{"formula": "film of CuPd(110) on LiF(110)", "xc": "ML-r²SCAN+rVV10 with HSE06 band edges", "electron barrier height [eV]": 6.25}
{"formula": "monoclinic intermetallic Rh3ZnCu", "sg": "No. 11", "xc": "ML-DFT (r2SCAN)", "predicted VBM–CBM gap [eV]": 0.00}
{"formula": "cubic GdCu6O8I", "sg": "No. 225", "xc": "ML-r²SCAN+U+rVV10", "compression modulus [GPa]": 155}
{"formula": "YSi(010) [Cmcm]/AgGaTe2(101) [I-42d]", "xc": "ML-r²SCAN+rVV10 with HSE06 band edges", "remark": "this method failed a lab check", "electron barrier height [eV]": 0.39}